A fitted model's guesses for real and hypothetical materials (not simulated directly)

ML-r2SCAN meta-GGA run on Y₂Au₅Zn₅ (#47) finished: ratio of absorption cross-section to particle volume for a small sphere suspended in water at wavelengths of 700 to 1350 nm = 3.91 μm²/μm³
ML-HSE06 + SOC run on In0.1875Al0.8125Sb/InSb on GaSb(001) finished: estimated Eg(second layer) = 0.135 eV
ML-r2SCAN meta-GGA run on Cs6PoBi2Se6O3 (P21/m) finished: estimated SOC-corrected band gap = 1.10 eV
ML-r2SCAN meta-GGA run on Te₁₄Pd₅Pt₂₁ (#44) finished: imaginary part of the interband dielectric function at 1.25 eV = 34.7